{"formula": "hexagonal CdS (cadmium(II) sulfide)", "sg": "P63mc", "case": "Pm-on-Cd substitution (Pm_Cd)", "xc": "ML-HSE06", "remark": "further charges may be stable; 4f levels left out", "charge-state transition level (1+/0) referenced to the VBM [eV]": 2.18}
{"formula": "orthorhombic Sr2Sc2Te5", "sg": "Immm", "case": "Te antisite on the Sr site (Te_Sr)", "xc": "ML-r²SCAN with HSE06 band edges", "remark": "further charges may be stable", "charge-state transition level (0/1-) referenced to the VBM [eV]": 0.66}
{"formula": "triclinic TeSe", "sg": "P1", "case": "F-on-Se substitution (F_Se)", "xc": "ML-HSE06", "remark": "further charges may be stable", "charge-state transition level (1+/0) referenced to the VBM [eV]": 0.52}
{"formula": "RaZrV2O8", "sg": "P-3m1", "case": "(0001) surface", "xc": "an ML model of the study of adsorption in HSE06 (starting from r²SCAN's structures)", "DFT-HSE06 adsorption energy of atomic oxygen [eV]": 3.95}